Estimates, from a fitted model

For each compound: ML-estimated static permittivity; ML-estimated volume per atom [Å³/atom]; ML-estimated bandgap [eV]; ML-estimated thermal conductivity [W m⁻¹ K⁻¹]; ML-estimated Debye temperature Θ_D [K]
CuCa2GeO6 is 17, 11.00, 1.78, 3.58, 540
Pr3SiReO10 is 16, 13.21, 2.38, 1.83, 379
GaCdPrO4 is 16, 13.51, 3.53, 3.70, 385
SbO2F is 12, 12.45, 3.57, 11.1, 399
CaSr2Si2O7 is 9, 14.13, 6.86, 1.91, 496
Ca0.3Sr0.7MnO3 is 40, 11.17, 1.69, 2.22, 551
Fe3KICl6 is 6.7, 25.3, 3.15, 0.90, 180
Nb2Ta2Ca5O15 is 34, 12.56, 4.01, 1.45, 486